ML-DFT-r2SCAN predicts that Cr6 Pd1 Sc1 (P4/mmm) has a permittivity at 633 nm (ε2) of 20.0. ML-DFT-r2SCAN gives Hg1 Mn1 (Fd-3m) a permittivity at 633 nm (ε2) of 16.3.